Machine-learning estimates, not calculations

crystal & method & remark & work of separation [J/m²] \\
\hline
BaO2(001)/Ca4Al6O13(100) & ML-r²SCAN+rVV10 & - & 0.99 \\
SrGa4(103)/Ba2ZnBi2(110) & ML-r²SCAN+rVV10 & this method failed a lab check: work of separation & 0.87 \\
R-3m KHoS2(10-14) on P-4m2 InGaSb2(112) [zincblende (110)] & ML-r²SCAN+rVV10 & - & 0.5 \\
Pnma Pt2Ge3(100) on P42/mnm V8N(100) & ML-r²SCAN+rVV10 & - & 4.06 \\
RuO2(101)/CsH(100) & ML-r²SCAN+rVV10 & this method failed a lab check: work of separation & 0.64 \\
P-3m1 Ni2In3(01-11) on Pnma LaAsTe(101) & ML-r²SCAN+rVV10 & this method failed a lab check: work of separation & 1.01 \\
I4/mmm TiAl3(101) on Pm-3n Nb3Ge(111) & ML-r²SCAN+rVV10 & - & 3.92 \\
Pnma NiGe(101) on P-3m1 Ti2O(10-10) & ML-r²SCAN+rVV10 & - & 4.31 \\
ScF3(110)/SrTiO3(110) & ML-r²SCAN+rVV10 & - & 2.3 \\
Mn2Au(103)/MoP(10-10) & ML-r²SCAN+rVV10 & - & 2.85 \\
TiAl3(112)/NdRhO3(100) & ML-r²SCAN+rVV10 & this method failed a lab check: work of separation & 3.86 \\
Co2MnSi(110)/MoC(10-10) & ML-r²SCAN+rVV10 & - & 4.44 \\
Mo3Si(100)/InSe(0001) (P63/mmc) & ML-r²SCAN+rVV10 & this method failed a lab check: work of separation & 1.81 \\
BaAgSb(10-10)/OsSi(110) & ML-r²SCAN+rVV10 & - & 1.53 \\
ThRh3(100)/MnGa(001) & ML-r²SCAN+rVV10 & - & 4.8 \\
Pm-3m TmIn3(110) on P63/mmc RhTe(10-10) & ML-r²SCAN+rVV10 & - & 1.68 \\
Cd(0001) on Sr2TiO4(001) (K2NiF4 structure) & ML-r²SCAN+rVV10 & this method failed a lab check: a work of adhesion's change between two substrates & 0.64 \\
Ag3Sn(001)/tetragonal YSi2(101) & ML-r²SCAN+rVV10 & - & 1.76 \\
Pnma Fe3C(010) on P63/mmc TaS2(0001) & ML-r²SCAN+rVV10 & - & 2.3 \\
PaAs(100)/KErS2(0001) & ML-r²SCAN+rVV10 & this method failed a lab check: work of separation & 0.26 \\
LaGa2(10-12)/TiW(100) [bcc (100)] & ML-r²SCAN+rVV10 & - & 3.26 \\
TiSb2(112)/LaCu2(0001) & ML-r²SCAN+rVV10 & - & 2.02 \\
Cd(0001) on a LaAlO3(10−14) (rhombohedral perovskite structure) substrate & ML-r²SCAN+rVV10 & this method failed a lab check: a work of adhesion's change between two substrates & 0.6 \\
Ga2Se3(010)/ScNiSb(110) & ML-r²SCAN+rVV10 & - & 1.29 \\